Estimated by a model fitted to DFT

When the (S(O) + Be(Hf)) complex in baddeleyite-type hafnia is calculated with ML-HSE06 (remark: shallow levels aren't counted), the E(4+/2+) - E_VBM is 1.58 eV.